Estimates, from a fitted model

# ML-estimated band gap E_g [eV]; ML-estimated Young modulus [GPa]; ML-estimated linear thermal expansion coefficient [10⁻⁶/K]; ML-estimated bulk modulus K [GPa]; ML-estimated relative permittivity
AuSe4Ag: 0.67, 42.7, 14, 37.0, 18
KSnAuS2.58Se0.42: 2.20, 24.7, 25, 18.6, 12
Al2Ag2Sb2Se3Cl8 (P-62c): 2.47, 17.5, 21, 15.6, 10
Tm4Ti(SeS)4: 0.40, 80, 12, 64, 24
P0.96Sb0.04: 0.57, 51, 10, 25.6, 14
MgS0.03Se0.97: 4.56, 101, 18, 63, 17
BaScCu0.9Ag0.1S3: 2.06, 91, 14, 63, 17
Ga0.69HgIn1.31Se4: 1.65, 46.3, 9, 35.7, 13
K2NaS4V: 2.22, 21.2, 31, 20.3, 9
C4H6S4Tc0.9Rb0.1: 2.23, 15.9, 26, 10.2, 5.3
TlSb0.95As0.05S2: 1.75, 23.9, 21, 19.0, 50
La2TiTe5: 0.12, 71, 17, 51, 26
Ba3.41Lu0.59Bi3 (I-43d): 0.13, 42.1, 17, 30.4, 21
MnSbS: 1.08, 75, 17, 44.7, 24
Sc3.08Gd0.92S6: 1.72, 99, 12, 81, 21
Cu0.8474Zn0.0446Ga5.503Se7.605: 1.92, 62, 10, 47.3, 10